Machine-learning estimates for real and hypothetical materials (not first-principles results).

When Tl(0001) on ZnO(10−10) is calculated with ML-r2SCAN+rVV10 (remark: this method failed a lab check), the work of separation is 0.84 J m⁻².

When a neutral oxygen vacancy defect (Vac_O) in Cu3Mg16O19 (R-3, No. 148) (oxygen-rich environment) is calculated with ML-HSE06, the ΔE_f is 3.80 eV.

When bilayer LiClO2 is calculated with ML-r2SCAN+rVV10 (remark: this method failed a lab check), the work of separation is 0.285 J m⁻².

When rhombohedral Al2O3(01-12) grown on monoclinic Ba2Bi2O5(100) is calculated with ML-r2SCAN+rVV10 with HSE06 band edges, the valence-band edge of the film above that of the substrate is -1.61 eV.

When a dilute Zn impurity in carbon (R-3m, No. 166) is calculated with ML-r2SCAN+rVV10, the solution energy E_sol (elemental solute reference) is 6.72 eV.

We ran ML-r2SCAN+rVV10 with HSE06 band edges on Y(0001) on MgF2(100) and found that its electron barrier height is 1.81 eV.

When Pd(001) on SiC(110) (zinc blende structure) is calculated with ML-r2SCAN+rVV10 (remark: this method failed a lab check), the work of separation is 3.78 J m⁻².

When Bi(0001) on YF3(001) is calculated with ML-r2SCAN+rVV10 with HSE06 band edges, the electron barrier height is 4.44 eV.